* Y2Th4SnSe12 (space group Pm): ML-r2SCAN and r2SCAN+rVV10 clamped-ion dielectric permittivity ε(∞) 9
* RbAg₂In₉ (space group I4₁/amd): ML-HSE06 estimated energy gap 0.0 eV
* WO(P₂O₇) (space group C2/m), substitutional H on the O site, growth conditions giving the lowest defect formation energy: ML-r2SCAN+rVV10 with HSE06 band edges (remark: further charges may be stable) formation energy (EF = Eg/2) -0.5 eV
* tetragonal lithium metaborate, substitutional Be on the B site, growth conditions giving the lowest defect formation energy: ML-r2SCAN with HSE06 band edges (remark: further charges may be stable) formation energy (EF = Eg/2) -1.1 eV
* HfSc₄Ga₈Rh₅ (space group R3̄m): ML-r2SCAN estimated energy gap 0.0 eV
* TbY₂ (space group Cmcm), (110) facet: ML-r2SCAN surface energy σ 1.1 J m⁻²
* SrCaPbZr₃O₉ (space group Pnma): ML-r2SCAN bulk modulus B 158 GPa
* amorphous In86La14 oxide: ML-r2SCAN (remark: a learned potential made the glass) zero-frequency dielectric constant 17